Approximate values from a learned model for materials that may not exist (not simulated directly)

With ML-r²SCAN, we obtain for Ce2AgPdAl2 (P-6m2) a colour CIELAB (L*) of 79.5.
With ML-r²SCAN, we obtain for monoclinic Co4InSb (P21) a colour CIELAB (L*) of 79.2.
Calculations on hexagonal C2GaInYb4 (P-6m2) with ML-r²SCAN yield a colour CIELAB (L*) of 74.6.
With ML-r²SCAN+rVV10, we obtain for rhombohedral As3Bi8NSe4 (R-3m) a colour CIELAB (L*) of 83.4.
Calculations on ZrMnSi (Pnma) with ML-r²SCAN yield a colour CIELAB (L*) of 76.6.
With ML-r²SCAN, we obtain for cubic Ga4Ni4Sr3 (I-43m) a colour CIELAB (L*) of 76.2.
Calculations on Tb4SbAs2P (P2/m) with ML-r²SCAN+rVV10 yield a colour CIELAB (L*) of 66.0.
Calculations on orthorhombic Ge8Ir5Sc9 (Pmm2) with ML-r²SCAN yield a colour CIELAB (L*) of 74.1.
With ML-r²SCAN, we obtain for monoclinic Cr5Ga3In6Y10 (Pm) a colour CIELAB (L*) of 76.3.
With ML-r²SCAN, we obtain for cubic RhRuSnZr (F-43m) a colour CIELAB (L*) of 74.6.
Calculations on monoclinic Au5Cr6Pt6Rh2Zn5 (C2) with ML-r²SCAN yield a colour CIELAB (L*) of 81.0.
With ML-r²SCAN, we obtain for hexagonal C2InNb4S (P-6m2) a colour CIELAB (L*) of 74.5.
Calculations on orthorhombic Ga4Mn3Mo (Pmm2) with ML-r²SCAN yield a colour CIELAB (L*) of 76.7.
With ML-r²SCAN+rVV10, we obtain for cubic GeLa6S16ScY6 (Fm-3m) a colour CIELAB (L*) of 44.3.
With ML-r²SCAN, we obtain for tetragonal Fe3La4P6V3 (I4/mmm) a colour CIELAB (L*) of 73.4.
Calculations on hexagonal Ca2Ga3Ru (P63/mmc) with ML-r²SCAN yield a colour CIELAB (L*) of 78.3.
With ML-r²SCAN+rVV10, we obtain for monoclinic AsPtTe (Cm) a colour CIELAB (L*) of 76.0.
Calculations on monoclinic Bi3Ca6La4Pd3Sb12 (C2) with ML-r²SCAN+rVV10 yield a colour CIELAB (L*) of 73.6.
With ML-r²SCAN, we obtain for orthorhombic Cu8La6Pd10Sn (Amm2) a colour CIELAB (L*) of 75.9.
With ML-r²SCAN, we obtain for MnPdP (P-62m) a colour CIELAB (L*) of 74.3.
With ML-r²SCAN, we obtain for cubic Hf5MnSb3 (Im-3m) a colour CIELAB (L*) of 75.3.
With ML-r²SCAN, we obtain for Hf3Mg3SeGeGa (P-6) a colour CIELAB (L*) of 77.7.
Calculations on ScFe4Ni9Ir2 (Fm-3m) with ML-r²SCAN yield a colour CIELAB (L*) of 83.1.
With ML-r²SCAN, we obtain for orthorhombic Al4CaLaPd2 (Amm2) a colour CIELAB (L*) of 77.7.